Every entry in this file is a machine-learned estimate of what the listed functional would return, not a calculated or measured result. Some random noise has been added.

System: Pt on Ge's site next to Si on Ge's site in diamond-cubic Ge (Fd-3m); functional: surrogate HSE06; E_bind (energy cost of separating the pair) for neutral pair from neutral constituents: 0.0 eV.
Within the surrogate HSE06 approximation, the Eb (neutral pair from neutral constituents, positive = bound) for the (Au_i–S_Si) defect complex in Si takes the value 1.7 eV.
The pair binding energy for neutral defects (> 0 is attractive) for Sc on Si's site next to interstitial Nb in diamond cubic Si (Fd-3m), according to surrogate HSE06, is 2.1 eV.
Next is an extra cobalt atom between lattice sites attached to a vacancy whose nearest neighbours include three C in diamond-cubic Ge (#227) (remark: all defects neutral), where surrogate HSE06 puts the binding energy of the added interstitial at about 2.7 eV.
For a defect pair of silver substituting for germanium and fluorine substituting for germanium (Ag_Ge–F_Ge) in zinc-blende SiGe (F-43m, #216, an ordered alloy), the binding energy (positive if they attract) (between neutral defects) at the surrogate HSE06 level of theory is about 2.1 eV.
The predicted binding energy of the complex (energy released on pairing) for neutral defects for Li on Ge's site next to interstitial Zr in diamond-cubic Ge (Fd-3m), using surrogate HSE06, is about 2.5 eV.
We report the surrogate HSE06 sequential binding energy (energy with which the preformed neutral cluster holds one further neutral interstitial) for a single chromium interstitial held at a vacancy with four Se on neighbouring lattice sites in diamond cubic elemental silicon as -0.2 eV.
In surrogate HSE06, the pairing energy (neutral defects, positive = bound) associated with Co on Si's site next to interstitial Nb in diamond cubic Si (Fd-3m) is 2.6 eV.
This section concerns As on Si's site next to O on Si's site in zinc-blende SiGe (F-43m, an ordered alloy), whose binding energy (positive if they attract) (between neutral defects) in surrogate HSE06 is 0.70 eV.
With surrogate HSE06, the binding energy E_b (positive if bound) for neutral pair from neutral constituents for F on Si's site next to interstitial Ni in diamond cubic Si (Fd-3m) is 1.9 eV.
Within the surrogate HSE06 approximation, the cluster binding energy (isolated neutral vacancy and dopants minus the neutral cluster) for the vacancy-centred In2V cluster in diamond-cubic germanium (Fd-3m) takes the value 2.2 eV.
The surrogate HSE06 number for the pair binding energy (neutral defects, isolated defects minus complex) of a nearest-neighbor N$_{i}$–Sc$_{Si}$ pair in Si-I is 2.2 eV.
Q: What is the surrogate HSE06 binding energy of the complex for neutral pair from neutral constituents (> 0 is attractive) for a Re dopant on a Si site paired with a Br dopant on a Si site (Re_Si–Br_Si) in zinc-blende SiGe (compositionally ordered alloy)? A: 1.9 eV.
The predicted capture energy (drop in energy on adding one neutral interstitial to the neutral cluster) for the vacancy-dopant cluster S3V in diamond cubic silicon (Fd-3m) with interstitial tantalum attached, using surrogate HSE06, is 1.7 eV.
For reference, the surrogate HSE06 interstitial binding energy (relative to the existing neutral cluster and a distant neutral interstitial, positive if bound) for a vacant site bordered by two C in substitutional positions in Ge with an extra zirconium atom between lattice sites attached is about 5.37 eV.
